Be1 C2 N2 S2 (space group C2, #5) was studied in ML-r2SCAN meta-GGA, where its hole mass equals 1.41 m_e.
Within ML-r2SCAN and r2SCAN+rVV10, magnesium cadmium tin selenide (MgCdSnSe4) (space group I-4, #82) is found to have a static dielectric constant of 9.0.
LaV(AsO4)2 (space group C2) was studied in ML-HSE06 hybrid DFT, where its predicted band gap equals 3.43 eV.
Within ML-r2SCAN meta-GGA, palladium aluminum carbide (Pd3AlC) (space group R-3m, #166) is found to have a predicted band gap of 0.00 eV.
Within ML-r2SCAN with HSE06's shift, a-Hf0.35Ta0.32Se0.15S0.18 (remark: a learned potential made the glass; this method failed a lab check) is found to have a predicted Tauc gap of 2.78 eV.
Within ML-r2SCAN+rVV10, the single-layer TiS3/In (001) interface is found to have a unrelaxed work of separation of 0.47 J/m².
Within ML-r2SCAN+rVV10, a film of Ru (0001) on wurtzite-type GaN (11−20) (remark: this method failed a lab check) is found to have a work of separation of 2.46 J/m².
A (100)-oriented surface of ordered W0.25Mo0.75 (space group Fm-3m, #225) was studied in ML-r2SCAN meta-GGA, where its work function equals 3.75 eV.